Machine-learning estimates, not calculations

Task: estimate the ML-estimated r2SCAN+rVV10 result for a film of TiAl(101) on MoSi₂(001) (remark: this method has passed no lab check, and failed one on pairs that react).
Answer: work of separation 3.54 J/m2

Task: estimate the ML-estimated r2SCAN+rVV10 result for a film of TiB(001) (Pnma) on Pt₂Si(112) (I4/mmm).
Answer: work of separation 3.71 J/m2

Q: What does ML-estimated r2SCAN+rVV10 give for Cmc21 K2S3(100) on Pm-3m UO3(110)?
A: The work of separation is 0.96 J/m2.

Q: What does ML-estimated r2SCAN+rVV10 give for a film of Cu(111) (Fm3̄m) on PtAl(111) (P2₁3)?
A: The work of separation is 3.29 J/m2.

Q: What does ML-estimated r2SCAN+rVV10 give for F-43m NbRuSb(110) on Fm-3m Cs2PtCl6(110)?
A: The work of separation is 1.3 J/m2.

Task: estimate the ML-estimated r2SCAN+rVV10 result for a film of Ta(100) (Im3̄m) on Pt(100) (Fm3̄m).
Answer: work of separation 5.78 J/m2

Task: estimate the ML-estimated r2SCAN+rVV10 result for a film of Ag(111) on KBr(001) (remark: this method failed a lab check: a work of adhesion's change between two substrates).
Answer: work of separation 0.38 J/m2

Task: estimate the ML-estimated r2SCAN+rVV10 result for a film of Pt₃Ge₂(100) (Pnma) on Co₂Si(001) (Pnma).
Answer: work of separation 3.57 J/m2

Task: estimate the ML-estimated r2SCAN+rVV10 result for Fm-3m GdSb(100) on Fm-3m Au(100).
Answer: work of separation 1.81 J/m2

Task: estimate the ML-estimated r2SCAN+rVV10 result for a film of HfO₂(110) (Fm3̄m) on AlN(112̄0) (P6₃mc).
Answer: work of separation 2.24 J/m2

Q: What does ML-estimated r2SCAN+rVV10 give for a film of TiAl(110) (P4/mmm) on CuAlO₂(011̄2) (R3̄m) (remark: this method failed a lab check: work of separation)?
A: The work of separation is 1.64 J/m2.

Q: What does ML-estimated r2SCAN+rVV10 give for a film of Nb₄N₅(001) (I4/m) on NbP(001) (I4₁md)?
A: The work of separation is 3.63 J/m2.

Q: What does ML-estimated r2SCAN+rVV10 give for Fm-3m PbS(100) on Pnma Ca2Ge(100)?
A: The work of separation is 1.03 J/m2.

Q: What does ML-estimated r2SCAN+rVV10 give for a film of MoO₂(101̄) (P2₁/c) on NbAu₂(101̄0) (P6/mmm)?
A: The work of separation is 3.83 J/m2.

Q: What does ML-estimated r2SCAN+rVV10 give for a film of Pt(110) (Fm3̄m) on RhSi(110) (P2₁3)?
A: The work of separation is 4.33 J/m2.

Q: What does ML-estimated r2SCAN+rVV10 give for Im-3m K(111) on P-3m1 Tm2O2S(0001) (remark: this method failed a lab check: work of separation)?
A: The work of separation is 0.82 J/m2.

Task: estimate the ML-estimated r2SCAN+rVV10 result for a film of LaCd(100) (Pm3̄m) on LaTe(100) (Fm3̄m).
Answer: work of separation 1.15 J/m2

Task: estimate the ML-estimated r2SCAN+rVV10 result for C2/m TiO(20-1) on Pm-3m FeRh(100).
Answer: work of separation 3.94 J/m2

Task: estimate the ML-estimated r2SCAN+rVV10 result for Pnma PtSi(101) on P-3m1 Ac2O3(01-11) (remark: this method failed a lab check: work of separation).
Answer: work of separation 1.46 J/m2

Q: What does ML-estimated r2SCAN+rVV10 give for a film of ZrO₂(110) (Fm3̄m) on LiI(110) (Fm3̄m)?
A: The work of separation is 0.78 J/m2.

Q: What does ML-estimated r2SCAN+rVV10 give for a film of TiAl(101) (P4/mmm) on NdBO₃(101) (Pnma) (remark: this method failed a lab check: work of separation)?
A: The work of separation is 1.23 J/m2.

Q: What does ML-estimated r2SCAN+rVV10 give for a film of Ir(100) (Fm3̄m) on Cu₂CdSnS₄(001) (I4̄2m) (remark: this method failed a lab check: work of separation)?
A: The work of separation is 2.51 J/m2.

Task: estimate the ML-estimated r2SCAN+rVV10 result for Bi(0001) on TiSi2(001) (C49 structure) (remark: this method has passed no lab check, and failed one on pairs that react).
Answer: work of separation 0.76 J/m2

Task: estimate the ML-estimated r2SCAN+rVV10 result for a film of Na(110) on corundum-type In₂O₃(011̄2) (remark: this method failed a lab check: a work of adhesion's change between two substrates).
Answer: work of separation 1.32 J/m2

Q: What does ML-estimated r2SCAN+rVV10 give for a film of Pb(110) (Fm3̄m) on Pt₃Si(111̄) (C2/m)?
A: The work of separation is 2.11 J/m2.

Task: estimate the ML-estimated r2SCAN+rVV10 result for a film of Dy₂O₂Te(101) (I4/mmm) on RbLaS₂(0001) (R3̄m).
Answer: work of separation 0.36 J/m2

Task: estimate the ML-estimated r2SCAN+rVV10 result for a film of Mo(110) on BeAl₂O₄(100) (remark: this method failed a lab check: a work of adhesion's change between two substrates).
Answer: work of separation 1.91 J/m2

Task: estimate the ML-estimated r2SCAN+rVV10 result for a film of CrB₄(100) (Pnnm) on TaVO₅(100) (Pnma) (remark: this method failed a lab check: work of separation).
Answer: work of separation 2.13 J/m2

Task: estimate the ML-estimated r2SCAN+rVV10 result for Sr(001) on Mo2N(101) (anti-anatase structure) (remark: this method has passed no lab check, and failed one on pairs that react).
Answer: work of separation 2.37 J/m2

Task: estimate the ML-estimated r2SCAN+rVV10 result for a film of Ni₃B(011) (Pnma) on Ta₂GaC(0001) (P6₃/mmc).
Answer: work of separation 5.36 J/m2

Task: estimate the ML-estimated r2SCAN+rVV10 result for a film of NaMgF₃(001) (Pnma) on Cu₃VSe₄(110) (P4̄3m).
Answer: work of separation 0.64 J/m2

Q: What does ML-estimated r2SCAN+rVV10 give for a film of CaGeN₂(001) (I4̄2d) on AgCl(100) (Fm3̄m)?
A: The work of separation is 1.09 J/m2.